Output of a DFT surrogate for materials that may not exist (not simulated directly):

Compound	Space group	Method	Remark	Result
(111)-oriented SnTh$_{3}$O$_{8}$ surface	Pm$\bar{3}$m	ML-DFT-r2SCAN	-	E$_{vac}$ − E$_{VBM}$ 6.29 eV
RhNi$_{5}$Ga$_{3}$TiBa	I$\bar{4}$m2	ML-DFT-r2SCAN	-	E$_{f}$ -0.41 eV/atom
Y$_{4}$AsBi$_{3}$	Pm$\bar{3}$m	ML-DFT-r2SCAN	-	shear modulus G 39.6 GPa
glassy Ge$_{33}$Si$_{41}$Te$_{26}$	-	ML-r2SCAN with HSE06's shift	a learned potential made the glass; this method failed a lab check	estimated Tauc band gap 0.66 eV